Predictions of a model fitted to DFT for materials that may not exist (not simulated directly):

SnC(110) surface in Pm-3n, #223 by ML-r²SCAN -> ionization potential 4.96 eV
Pr6WO12 in R-3, (21-31) surface by ML-r²SCAN (remark: 4f levels left out) -> ionization potential 5.60 eV
ScYS3 in Ibca, (111) surface by ML-r²SCAN -> ionization potential 6.07 eV
HfInLiSe4(112) surface in Imma, #74 by ML-r²SCAN -> ionization potential 5.87 eV